We used a machine-learned model to estimate what the named method would give for every value below; these are not calculations or measurements. Some random noise has been added.

This section concerns O at a site normally held by Ge with Au occupying one Ge site as its nearest neighbour in Ge (remark: all defects neutral), whose pair binding energy in estimated HSE06 is about 1.2 eV.
Method: estimated HSE06; property: pair binding strength (energy by which the neutral pair lies below its separate neutral constituents); structure: Ca occupying one Si site with an interstitial Hf atom as its nearest neighbour in SiGe, ordered as zinc blende (the real alloy is random); value: about 2.5 eV.
For a system consisting of an interstitial vanadium atom in the first coordination shell of N at an interstitial site in germanium, the estimated HSE06 neutral-pair binding energy (positive when the pair is more stable than its separate neutral parts) is 2.48 eV.
This section concerns one H atom in an interstitial position paired with an extra Cr atom between lattice sites at nearest-neighbour distance in Ge, whose binding energy (drop in energy from two distant neutral defects to one neutral pair) in estimated HSE06 is about 1.5 eV.
For a single W atom replacing Si as a nearest neighbour of a single W atom replacing Ge in SiGe, ordered as zinc blende (the real alloy is random), we find the estimated HSE06 defect binding energy (pair and separate parts all uncharged, positive means bound) to be 1.7 eV.
For the total association energy (energy released when the vacancy and all dopants come together, all species neutral) of a vacant site bordered by one Te and three In in substitutional positions in Ge (Fd-3m), estimated HSE06 yields 5.22 eV.
